Estimated by a model fitted to DFT

Calculations on a pair made of a vanadium dopant on a silicon site and a native silicon interstitial in 4H-SiC with ML-estimated DFT-HSE06 (remark: shallow levels aren't counted) yield a (+2/+1) CTL above the VBM of 0.86 eV.